compound	symmetry	theory	spin splitting of the conduction band [meV]
Sn<sub>6</sub>H<sub>2</sub>Cl<sub>3</sub>NO<sub>2</sub>	P-4m2, tetragonal	ML-r2SCAN + spin-orbit coupling	1.2
K2PbThS4	P2/m	ML-r2SCAN + spin-orbit coupling	0.0